These calculated values have been blurred a little, so none is exact

When the F–N complex (F_O–N_i) in baddeleyite-type HfO2 is calculated with approximate HSE06 hybrid DFT (remark: F_O–N_i(-2) can rearrange into a lower defect; F_O–N_i can rearrange into a lower defect; at or just beyond a band edge in HSE06), the transition level ε(2-/4-) measured down from the CBM is 0.8 eV.